Estimates, from a fitted model

Columns: ML-estimated mean atomic volume [Å³]; ML-estimated bulk modulus [GPa]; ML-estimated Debye temperature Θ_D [K]; ML-estimated formation enthalpy [eV/atom]; ML-estimated thermal conductivity [W/(m K)]
CaTa2Bi0.4Cr1.6S9, 20.1, 59, 290, -1.16, 1.3
orthorhombic CeAl0.05Sc0.95O3 (Pnma), 13.02, 170, 501, -3.90, 3.5
Sr3SiMo2O9, 12.19, 160, 512, -2.83, 3.2
Ba4RbGe3S10Cl, 28.1, 31, 212, -1.59, 0.69
Cs2TaI5, 43.3, 11, 94.9, -1.20, 0.51
Na2HgBr2N2O12, 14.35, 25, 232, -0.51, 0.9
hexagonal Ga0.59In1.41Se3 (P61), 27.3, 34, 199, -0.71, 0.9
CsAl2AgSe4, 29.1, 23, 170, -1.08, 0.60
La21Ir8Sn7C12, 23.4, 80, 230, -0.70, 1.3
monoclinic RbSrBr3 (P21/c), 37.2, 17, 148, -2.32, 0.76
orthorhombic LiB2Ir2 (Fddd), 11.90, 200, 347, -0.44, 25
Mg1.75Fe0.25PbO4, 11.76, 140, 428, -2.09, 4.0
NaNdSe2O6, 14.94, 48, 309, -1.97, 1.5
Cs3LaF6, 24.9, 26, 174, -3.49, 0.9
LaMnGeO5, 12.65, 130, 436, -2.66, 2.9
Ca2AlNiO5, 11.69, 140, 504, -2.72, 3.5
CeSbS3, 24.3, 48, 249, -1.38, 0.78
Cs2B7I6N4, 28.8, 16, 137, -0.72, 1.9
CaNaAgO2, 15.32, 71, 332, -1.81, 2.3
HoSb2, 26.6, 63, 218, -0.83, 12
Zn7B4S13, 19.18, 45, 316, -0.76, 2.9
SiK6SeO8, 17.20, 39, 321, -2.07, 1.1
RuH12C6Cr3IO, 11.09, 19, 280, -0.22, 2.2
Na7AlHgP4, 23.2, 34, 292, -0.57, 1.1
monoclinic C2H5OCl9 (P21/c), 18.14, 8, 183, -0.51, 1.2
KFeSe2O6, 15.08, 37, 287, -1.36, 2.3
KZnNbO4, 16.15, 52, 319, -2.48, 1.7
Cd3P4H20C4Li2O12, 10.23, 25, 311, -1.03, 1.3
Ba5O7Ru3S6, 20.2, 63, 258, -1.94, 2.1
Ba5Cu3NF13, 17.04, 51, 239, -3.09, 0.9
Sr7Re4S19, 23.5, 42, 236, -1.33, 1.4
Si5BH7O2, 13.69, 17, 351, -0.48, 3.2